Surrogate-model predictions

estimated hybrid DFT (HSE06) gives the Cl_i–Li_Al complex in alpha-Al2O3 (R-3c, rhombohedral) (remark: shallow levels aren't counted) a (2+/3+) CTL above the VBM of 0.26 eV.
estimated hybrid DFT (HSE06) gives the Fe_i–Si_In complex in cubic In2O3 a binding energy (energy cost of separating the pair) for neutral pair from neutral constituents of 0.54 eV.
ML-estimated hybrid DFT (HSE06) gives Ge on In's site next to interstitial N in zinc-blende InP (F-43m) (remark: shallow levels aren't counted) a (0/+) CTL below the CBM of 0.92 eV.
estimated DFT (r2SCAN) predicts that Sn diffusing interstitially in bulk 2H-S2W (q = +1) has a migration barrier of 1.19 eV.
estimated DFT (r2SCAN) predicts that Mn diffusing interstitially in anatase O2Ti (q = +2) has a migration barrier of 0.78 eV.
estimated hybrid DFT (HSE06) gives the K_i–Re_Ga complex in GaInO4Zn (P2/m, monoclinic) (ordered alloy phase) a binding energy (energy cost of separating the pair) for n-type limit, EF = Ec of 0.13 eV.
surrogate hybrid DFT (HSE06) gives the Li_i–Sn_Zn complex in B4 OZn (remark: shallow levels aren't counted) a (+/3+) CTL above the VBM of 1.92 eV.
ML-hybrid DFT (HSE06) predicts that Mo on In's site next to a vacancy of In in CuAu-I ordered InGaAs2 (P-4m2) (an ordered alloy) (remark: shallow levels aren't counted) has a (−/0) CTL above the VBM of 0.21 eV.
ML-estimated hybrid DFT (HSE06) gives the Zn_Ga–Cl_N complex in α-GaN a binding energy (energy cost of separating the pair) for neutral pair from neutral constituents of 4.11 eV.
ML-estimated hybrid DFT (HSE06) gives the In_Si–B_C complex in β-CSi (remark: shallow levels aren't counted) a (0/+) CTL above the VBM of 0.11 eV.
ML-predicted hybrid DFT (HSE06) predicts that the Si_Ga–Na_Ga complex in β-Ga2O3 (C2/m, monoclinic) (remark: shallow levels aren't counted) has a (0/+) CTL above the VBM of 0.87 eV.
ML-predicted hybrid DFT (HSE06) predicts that the Sb_Si–Pd_Si complex in Si-I has a binding energy (energy cost of separating the pair) for Pd_Si^{-} + Sb_Si^{+} + e⁻ -> (Pd_Si-Sb_Si)^{-} of 0.69 eV.
ML-estimated hybrid DFT (HSE06) gives Fe diffusing interstitially in zinc-blende SeZn (q = 0) a migration barrier of 0.53 eV.
ML-predicted hybrid DFT (HSE06) gives the Co_i–C_B complex in hexagonal BN a binding energy (energy cost of separating the pair) for C_B^{+} + Co_i^{2+} -> (C_B-Co_i)^{3+} of -1.99 eV.
estimated hybrid DFT (HSE06) gives the Mo_Hf–C_O complex in m-HfO2 (remark: shallow levels aren't counted) a (6+/8+) CTL above the VBM of 1.31 eV.
surrogate hybrid DFT (HSE06) gives Be diffusing interstitially in zinc-blende GaP (q = +2) a migration barrier of 0.75 eV.
estimated hybrid DFT (HSE06) predicts that Si on S's site next to Ta on Zn's site in zinc-blende ZnS (F-43m) (remark: shallow levels aren't counted) has a (0/+) CTL above the VBM of 1.02 eV.
ML-hybrid DFT (HSE06) gives the Sc_B–C_As complex in cubic AsB (F-43m, cubic) (remark: shallow levels aren't counted) a (−/0) CTL above the VBM of 0.18 eV.
ML-estimated hybrid DFT (HSE06) predicts that N on Sb's site next to Ti on Ga's site in zinc-blende GaSb (F-43m) has a binding energy (energy cost of separating the pair) for N_Sb^{0} + Ti_Ga^{+} + e⁻ -> (N_Sb-Ti_Ga)^{0} of 0.28 eV.
ML-hybrid DFT (HSE06) predicts that Na diffusing interstitially in tetragonal O2Zr (q = +1) has a migration barrier of 1.94 eV.
ML-predicted hybrid DFT (HSE06) predicts that Mo on Al's site next to interstitial H in wurtzite AlN (P63mc) has a binding energy (energy cost of separating the pair) for p-type limit, EF = Ev of -1.6 eV.
ML-hybrid DFT (HSE06) gives In on Si's site next to Zr on Si's site in β-Si3N4 (P63/m) (remark: shallow levels aren't counted) a (2−/−) CTL below the CBM of 0.84 eV.
ML-predicted hybrid DFT (HSE06) predicts that the H_i–Bi_Si complex in zinc-blende Si0.5Ge0.5 (ordered alloy phase) (remark: shallow levels aren't counted) has a (0/2+) CTL above the VBM of 0.02 eV.
ML-estimated hybrid DFT (HSE06) predicts that the Zr_W–Si_W complex in 2H-Se2W (P63/mmc, hexagonal) has a binding energy (energy cost of separating the pair) for neutral pair from neutral constituents of 0.29 eV.